Values estimated by a neural network for possibly hypothetical materials

Calculations on dicalcium silicate (#62) with ML-r2SCAN+U (remark: without LO-TO splitting) yield a highest zone-center phonon of 946 cm-1.
With ML-r2SCAN, we obtain for a dilute Cr solute in tin (#194) a heat of solution from its element of 1.5 eV.